Al4Sn2Sb9Te4Pd6Rh5 in Amm2
functional: ML-HSE
predicted band-gap energy: 0.00 eV

RbLi15O8 in No. 216
functional: ML-evGW0
predicted band-gap energy: 7.84 eV